Estimates for ideal, clean interfaces

tetragonal LaCuOSe(102)/cubic NaBr(100) junction by ML-r2SCAN+rVV10 → work of separation 0.61 J/m²
monoclinic Cu2SiS3(010)/rhombohedral CdCN2(01-12) junction by ML-r2SCAN+rVV10 → work of separation 1.16 J/m²
cubic BaSnO3(100)/hexagonal YCuO2(11-20) junction by ML-r2SCAN+rVV10 → work of separation 1.75 J/m²
1T'-MoTe2(001)/cubic CoSi(111) junction by ML-r2SCAN+rVV10 → work of separation 1.92 J/m²
C15 PrMg2(111)/hexagonal Dy(0001) junction by ML-r2SCAN+rVV10 → work of separation 2.2 J/m²
fcc Al(111)/cubic Mg2Sn(110) junction by ML-r2SCAN+rVV10 (remark: this method failed a lab check: work of separation) → work of separation 1.09 J/m²
Pnma LaAsTe(100) on P4mm PbTiO3(100) by ML-r2SCAN+rVV10 → work of separation 1.38 J/m²
C15 YPt2(100)/trigonal Sc2C(10-10) junction by ML-r2SCAN+rVV10 → work of separation 3.39 J/m²